non-crystalline NiMoSi (atomic ratio Ni:Mo:Si = 78:8:14) by ML-r²SCAN (remark: a learned potential made the glass; the modulus is about 15% above a fully relaxed glass's) => Young modulus 134 GPa
Li4Mg2ICl7 in Cmmm, O on Cl's site by ML-HSE06 (remark: further charges may be stable) => transition level ε(1−/0) measured from the VBM 1.3 eV
Si2Ge4W3O18 in #8 by ML-r²SCAN => static dielectric constant ε0 14
Pr4Y3Zn9Ru2 in #9 by ML-r²SCAN (remark: 4f levels left out) => estimated band gap Eg 0.0 eV